H7 N2 O5 P1 W1 [No. 4]
functional: ML-r2SCAN+U+rVV10 and HSE06
largest harvesting figure: 0.76 GPa

B5 N2 Na1 O7 Si1 [No. 9]
functional: ML-DFT (r2SCAN)
largest harvesting figure: 2.30 GPa

erbium indium oxide (ErInO₃) [No. 155]
functional: ML-DFT (r2SCAN)
largest harvesting figure: 0.24 GPa

Ag3 S2 Sb1 Se2 [No. 5]
functional: ML-r2SCAN+rVV10 and r2SCAN
largest harvesting figure: 1.36 GPa

cesium phosphide (CsP₄) [No. 20]
functional: ML-DFT (r2SCAN)
largest harvesting figure: 0.16 GPa

CaCrAsS [R3m]
functional: ML-r2SCAN+rVV10 and r2SCAN
largest harvesting figure: 0.70 GPa

MgBaSn2P4 [I-4]
functional: ML-r2SCAN+rVV10 and r2SCAN
largest harvesting figure: 1.63 GPa

rubidium neodymium hafnium oxide (RbNdHf₂O₆) [No. 26]
functional: ML-DFT (r2SCAN)
largest harvesting figure: 0.70 GPa